titanium lead bromide TiPbBr6 (P-1) by ML-r2SCAN+rVV10 => E_f -1.22 eV/atom
KNaAgBr3 (P21/m) by ML-r2SCAN+rVV10 => E_f -1.36 eV/atom